Surrogate-model predictions

* wurtzite GaN, In on Ga's site next to Si on N's site: ML-predicted HSE06 complex binding energy, In_Ga(0) + Si_N(+3) → In_Ga–Si_N(+3) 0.73 eV
* GaSb (F-43m), nickel hopping via vacancies, zinc-blende, on Ga's site, paired with a vacancy of Ga, charge 0: estimated HSE06 kinetic barrier to long-range diffusion 1.51 eV
* InGaZnO4 (P2/m), nearest-neighbor pair of a V_Zn vacancy and Zn in place of one Ga atom, an ordered alloy: estimated HSE06 pair binding energy at total charge -2 -0.14 eV
* zinc-blende ZnS, interstitial Zr atom in charge state +2: ML-estimated r2SCAN migration barrier 1.28 eV